Within ML-DFT-r2SCAN, Li$_{8}$PuS$_{6}$ (#148) is found to have an electron effective mass of 14.9 m_e.